Approximate values: calculated results with some random noise added.

Result for the Zr–vacancy pair moving on the Y sublattice in YOF (#166, rhombohedral, 2- charge state) (remark: In r2SCAN the search met a form with two or more host atoms on other elements' sites, 3.0 eV under the path's top), approximate DFT (r2SCAN) level, highest TS energy among impurity hops: 2.63 eV.
We consider the Sr–vacancy pair moving on the Ge sublattice in GeO2 (#136, rutile, 6- charge state) (remark: The guest and the vacancy have formal charges of one sign, so they may repel, and be kept together only by the definition), for which the approximate DFT (r2SCAN) highest TS energy among impurity hops is about 2.22 eV.
In the approximate DFT (r2SCAN) description of the Al–vacancy pair moving on the Sc sublattice in Sc2O3 (#206, bixbyite, 3- charge state), the highest TS energy among impurity hops is about 2.1 eV.
The approximate hybrid DFT (HSE06) functional places the highest TS energy among impurity hops for Zn migration by the vacancy mechanism in Al2O3 (C2/m, θ-phase, on Al's site, paired with a vacancy of Al, charge -4) (remark: The guest and the vacancy have formal charges of one sign, so they may repel, and be kept together only by the definition) at 1.26 eV.
Going by approximate DFT (r2SCAN), the highest TS energy among impurity hops for the Ti–vacancy pair moving on the Mg sublattice in MgO (neutral charge state) should be about 2.27 eV.
For the S–vacancy pair moving on the O sublattice in In2O3 (#206, bixbyite, 2+ charge state), the highest TS energy among impurity hops expected from approximate hybrid DFT (HSE06) is 2.17 eV.
The approximate DFT (r2SCAN) number for the highest TS energy among impurity hops of Zr migration by the vacancy mechanism in Mo (Im-3m, bcc, on Mo's site, paired with a vacancy of Mo) is 0.83 eV.
Evaluating the highest TS energy among impurity hops for the Au–vacancy pair moving on the Co sublattice in Co (#194, hcp) with approximate DFT (r2SCAN) gives about 0.8 eV.
The approximate DFT (r2SCAN) highest TS energy among impurity hops for the Ag–vacancy pair moving on the Ta sublattice in TaN (#187, WC-type) is about 1.45 eV.
Approximate DFT (r2SCAN) | the W–vacancy pair moving on the Ti sublattice in TiO2 (#141, anatase, 2- charge state) | highest TS energy among impurity hops | about 2.77 eV
As for the Pt–vacancy pair moving on the Cu sublattice in Cu, the highest TS energy among impurity hops with approximate DFT (r2SCAN) comes out at about 0.94 eV.
For a system consisting of the Au–vacancy pair moving on the Co sublattice in Co (#194, hcp), the approximate DFT (r2SCAN) highest TS energy among impurity hops is about 0.4 eV.
The highest TS energy among impurity hops that approximate DFT (r2SCAN) assigns to the O–vacancy pair moving on the N sublattice in TaN (#187, WC-type) is 2.7 eV.
Going by approximate DFT (r2SCAN), the highest TS energy among impurity hops for Ge migration by the vacancy mechanism in SiC (F-43m, 3C, on Si's site, paired with a vacancy of Si, charge -1, unpaired electrons: 3) (remark: If the spin changes on the way, to 1 unpaired electrons, the barrier in r2SCAN could be as low as 3.52 eV; If the spin changes on the way, to 1 unpaired electrons, the barrier in HSE06 could be as low as 3.47 eV) should be 3.36 eV.
Within the approximate DFT (r2SCAN) approximation, the highest TS energy among impurity hops for the Al–vacancy pair moving on the Si sublattice in SiC (#186, 4H, 2- charge state, unpaired electrons: 3) (remark: The lowest form has the vacancy as far from the guest as the definition allows, so they may repel, and be kept together only by the definition; If the spin changes on the way, to 1 unpaired electrons, the barrier in r2SCAN could be as low as 3.64 eV) takes the value 2.50 eV.
The entry for the C–vacancy pair moving on the O sublattice in ZnO (neutral charge state) records the approximate DFT (r2SCAN) highest TS energy among impurity hops as 0.8 eV.
If approximate DFT (r2SCAN) is used for Nb migration by the vacancy mechanism in Au (Fm-3m, fcc, on Au's site, paired with a vacancy of Au), the resulting highest TS energy among impurity hops is about 1.7 eV.
The approximate DFT (r2SCAN) value of the highest TS energy among impurity hops for the Mo–vacancy pair moving on the Nb sublattice in Nb is 1.2 eV.
